Output of a DFT surrogate for known or invented materials:

Q: What does ML-DFT (r2SCAN) give for Ni2As in P63/mmc, No. 194?
A: The interband ε2 (1.5 eV) is 19.6.